# Values estimated by a neural network for possibly hypothetical materials

HfInGa2 (Cmcm) | ML-DFT (r2SCAN) | bulk modulus: 97 GPa
Hf5Al2In2 (Fmmm, orthorhombic) | ML-r²SCAN+rVV10 | bulk modulus: 113 GPa